About these data: all values are estimated by a machine-learned model of the named method and are neither calculated nor measured. Some random noise has been added.

The binding energy Eb (neutral defects, positive means attraction) obtained with ML-estimated HSE06 for an interstitial vanadium atom paired with an interstitial Pd atom in HfO2 (Pca21) is about 1.2 eV.
Using ML-estimated HSE06, we find that the complex binding energy (energy released on pairing) for neutral defects for Al on W's site next to Cl on Se's site in 2H-WSe2 (P63/mmc) is 1.9 eV.
In the ML-estimated HSE06 description of P$_{W}$-Li$_{i}$ in 2H-tungsten diselenide (P6$_{3}$/mmc), the pairing energy for neutral defects (positive = bound) is 1.7 eV.
We report the ML-estimated HSE06 binding energy for neutral defects (positive if bound) for a pair made of the F interstitial and Ga substituting for Sn in α-tin monoxide (P4/nmm) as 2.6 eV.
